Learned estimates of DFT results (not calculations)

With ML-r2SCAN+rVV10, we obtain for amorphous (TiO2)0.608(La2O3)0.17(HfO2)0.222 (remark: a learned potential made the glass) a tensile modulus of 110 GPa. Calculations on amorphous Si0.74W0.26O0.597N1.109 with ML-r2SCAN+rVV10 (remark: a learned potential made the glass) yield a tensile modulus of 165 GPa.